Neural-network predictions for possibly hypothetical materials (not calculations)

Ag4 Ir1 O1 Sc2 (P-1) by ML-DFT (r2SCAN) => elastic stiffness C44 37.8 GPa
YRhS2 (R-3m) by ML-DFT (r2SCAN) => elastic stiffness C44 38.8 GPa
Mg1 S8 Ti4 (R-3m) by ML-r²SCAN+rVV10 => elastic stiffness C44 26.8 GPa
Ca2 Ga1 P1 (C2/m) by ML-DFT (r2SCAN) => elastic stiffness C44 29.8 GPa